Task: estimate the ML-r2SCAN+rVV10 result for Al₂Ba₂Hf₂SiSr (P4/mmm, No. 123).
Answer: estimated bandgap energy 0.00 eV